Estimates, from a fitted model

# ML-estimated Young modulus [GPa]; ML-estimated bulk modulus K [GPa]; ML-estimated highest phonon frequency [cm^-1]; ML-estimated total thermal conductivity [W m⁻¹ K⁻¹]
Sr3MoSe3: 63 45 225 1.44
B2Ti0.7Zr0.3: 554 240 862 96
Cd3Sn [Pmmn]: 29.6 50 114 58
Ba0.92Ni4Sb3.1Sn8.9: 107 80 209 18.4
Cu3MoO6: 96 90 905 2.29
Co0.46Mn0.54: 212 150 286 31.0
Si3V2S3N2: 123 64 805 9.3
Sr2Mg5GeN6: 159 100 726 2.61
Ti0.55Ta0.44V0.007Fe0.003C: 515 290 720 27.0
Mo2MgCo: 164 160 327 22.6
Sc2P0.56In0.44C: 178 110 563 18.1
Nb11.1Ni1.9: 154 190 263 19.5
Nd2C2O7: 109 100 1516 1.50
Ba3.95Ca0.05As2.6: 40.6 34 176 0.75
FeZrNi2Sb2: 137 110 260 7.3
SrH2CrS3: 51 36 1683 1.44
Ti0.85Ga0.15: 136 110 285 8.6
CrNiO: 177 160 487 7.6
Si2O13 [R-3m]: 32.8 16 1439 3.68
Re1.21Pt4.79: 336 300 179 39.1
Mn1.63Nb1.37: 220 170 302 10.9
AgSn0.6Sb0.4Se2: 43.1 47 202 0.355
Eu2N2CO2: 101 100 1470 5.8
Ho0.95Eu0.05: 60 39 139 8.1